These calculated values have been blurred a little, so none is exact

A complex of an O interstitial and an O interstitial (O_{i}–O_{i}) in monoclinic HfO2 was studied in approximate DFT-HSE06, where its binding energy (positive if they attract) (O_i(0) + O_i(+1) → O_i–O_i(+1)) equals 0.09 eV.